Task: estimate the ML-r²SCAN result for monoclinic FHo2O5Sb (P21/c, no. 14).
Answer: hole mass 5.1 m_0